ML estimates.

[ML-r²SCAN+U] CaInLaO6 (C2/c): hole mass = 4 m_e